Estimates for ideal, clean interfaces

| Crystal | Theory | Remark | Result |
|---|---|---|---|
| hexagonal PbI$_{2}$(0001) deposited on hexagonal CdS(0001)A | ML-estimated r2SCAN+rVV10 | - | work of separation (WoS) 0.76 J/m² |
| cubic HfW$_{2}$(111) deposited on tetragonal Zr$_{2}$Ni(110) | ML-estimated r2SCAN+rVV10 | - | work of separation (WoS) 5.78 J/m² |
| Im-3m W(110) on I4/mmm Dy2O2Te(101) | ML-estimated r2SCAN+rVV10 | this method failed a lab check: work of separation | work of separation (WoS) 1.7 J/m² |
| tetragonal YSi$_{2}$(001) deposited on cubic Pd$_{3}$Sn(111) | ML-estimated r2SCAN+rVV10 | - | work of separation (WoS) 2.77 J/m² |
| half-Heusler LiAlSi(110) deposited on antiperovskite Sr$_{3}$BiN(110) | ML-estimated r2SCAN+rVV10 | - | work of separation (WoS) 0.76 J/m² |
| CuAu(101) on C(001) (diamond structure) | ML-estimated r2SCAN+rVV10 | this method failed its lab check | interfacial cleavage energy 2.36 J/m² |
| hexagonal Ti$_{2}$AlC(0001) deposited on cubic MgPd(100) | ML-estimated r2SCAN+rVV10 | - | work of separation (WoS) 4.09 J/m² |
| Fm-3m Rh2P(111) on P63/mmc Ta2GaC(0001) | ML-estimated r2SCAN+rVV10 | - | work of separation (WoS) 4.45 J/m² |
| tetragonal Ti$_{2}$N(111) deposited on tetragonal BAsO$_{4}$(100) | ML-estimated r2SCAN+rVV10 | this method failed a lab check: work of separation | work of separation (WoS) 4.43 J/m² |
| MAX-phase Ti$_{2}$GaN(0001) deposited on cubic LaRu$_{2}$(100) | ML-estimated r2SCAN+rVV10 | - | work of separation (WoS) 4.09 J/m² |
| bcc Li(100) deposited on cubic TaIr$_{3}$(100) | ML-estimated r2SCAN+rVV10 | - | work of separation (WoS) 3.3 J/m² |